Within ML-r²SCAN, ScInO3 (No. 161) is found to have an ε_elec from r2SCAN of 4.33.

Within ML-r2SCAN+U and HSE06, HfTi3Mn3Fe8CuO24 (No. 2) is found to have a low-frequency dielectric constant of 22.7.

Within ML-G0W0 with spin-orbit coupling, Os2GeSi2 (Pbcn) is found to have an estimated energy band gap of 1.13 eV.

Hf(0001) on a PtSi(111) (MnP structure) substrate was studied in ML-r2SCAN+rVV10 (remark: this method failed a lab check), where its interfacial work of separation equals 4.07 J m⁻².

Within ML-r2SCAN+rVV10, Tl2Se3O7 (No. 147) is found to have an estimated energy band gap of 3.21 eV.

Within ML-HSE06 with spin–orbit coupling, the interface of In0.1875Al0.6875Ga0.125As with MgSSe (Se content 12.5%), strained to GaAs (001) (remark: this method failed a lab check) is found to have an electron barrier from the first layer into the second layer of 0.11 eV.

Within ML-r²SCAN, NaAsTeO6 (P-31c) (at 300 K) is found to have a phonon thermal conductivity of the isotopically pure crystal of 10.8 W/(m K).

Within ML-r²SCAN, a (112)-oriented surface of Pd5Ag2Sr (No. 139) is found to have a surface energy per unit area of 1.20 J m⁻².

Co/Ti site exchange in TiCoB3 (No. 63) (charge: 0) was studied in ML-r²SCAN, where its energy cost of swapping two nearby atoms equals 3.38 eV.

CoTe (No. 194) was studied in ML-r²SCAN (remark: without LO-TO splitting), where its highest optical phonon frequency at Γ equals 195 1/cm.

The (01-18) surface of Y2ZnAs2Se (R3m) was studied in ML-r2SCAN+rVV10, where its ionisation energy equals 4.52 eV.

Within ML-r2SCAN+rVV10, melt-quenched amorphous Ga21.7In14.6Sn3.1O60.6 (remark: a learned potential made the glass) is found to have a formation energy per atom of -1.90 eV/atom.

Within ML-BEEF-vdW, on RPBE's structures, a (21-31)-oriented surface of Y8As3Se5 (No. 166) is found to have a BEEF-vdW hydrogen adsorption energy E_ads of 0.12 eV.

amorphous Al59Te41 oxynitride with 9% N was studied in ML-r2SCAN+rVV10 (remark: a learned potential made the glass), where its formation energy per atom equals -2.15 eV/atom.

Within ML-HSE, a (130)-oriented surface of La2Se2S (No. 72) (from the bulk band edges) is found to have an ionisation energy of 5.28 eV.

A single silicon impurity atom in fcc Ag was studied in ML-r²SCAN, where its E_sol relative to the pure solute element equals 0.88 eV.

(CH8N5)(C4N5) (No. 4) was studied in ML-r²SCAN (remark: without LO-TO splitting), where its highest optical phonon frequency at Γ equals 3478 1/cm.

Within ML-r²SCAN, Ta3W2Au4 (No. 139) is found to have an E_f of -0.10 eV/atom.

MgB7(010) (Imma) covered by NbRh3(100) (Pm-3m) was studied in ML-r2SCAN+rVV10 (remark: this method failed a lab check), where its interfacial work of separation equals 3.42 J m⁻².

Cs2UI4Br2 (No. 2) was studied in ML-r2SCAN+rVV10 (remark: without LO-TO splitting), where its highest optical phonon frequency at Γ equals 183 1/cm.

The (001) surface of TaNiPd6 (I4/mmm) was studied in ML-r²SCAN, where its surface energy per unit area equals 1.67 J m⁻².

Within ML-r²SCAN, Y2TiGaC (No. 123) is found to have a plasma frequency of 2.44 eV.

Ca vacancy hopping in Ca21LuWN17 (No. 2) (ion charge: 2, path: the easiest) was studied in ML-HSE06 on a learned potential's paths, where its migration energy barrier equals 1.01 eV.

Ta(110) on a W5Si3(101) (W5Si3 structure) substrate was studied in ML-r2SCAN+rVV10 (remark: this method failed a lab check), where its interfacial work of separation equals 4.92 J m⁻².

Within ML-r2SCAN+rVV10 with HSE06 band edges, 1L-PbI2 contacted by Pb(111) (remark: this method failed a lab check) is found to have an n-type Schottky barrier height of -0.30 eV.

Within ML-r2SCAN+rVV10 with HSE06 band edges, KMgF3(100) (Pm-3m)/SrCO3(101) (Pnma) is found to have a hole barrier from the film into the substrate of -2.34 eV.

ordered Ba0.5Sr0.5TiO3 (No. 160) was studied in ML-r2SCANh, where its low-frequency dielectric constant equals 69.

Within ML-r²SCAN, a CaMg2 contact to ZnO(000-1) is found to have an interfacial energy of -6.22 J m⁻².

a PtSn contact to AlSb(110) was studied in ML-r²SCAN, where its interfacial energy equals 0.24 J m⁻².

Within ML-r²SCAN, a CoIn2 contact to CdTe(001) is found to have an interfacial energy of 0.42 J m⁻².

BaCl2F8 (I-4) was studied in ML-HSE, where its estimated energy band gap equals 5.45 eV.

Within ML-HSE, amorphous Ta59Si41 oxynitride with 40% N (remark: a learned potential made the glass) is found to have an estimated band gap Eg including band-tail states of 3.15 eV.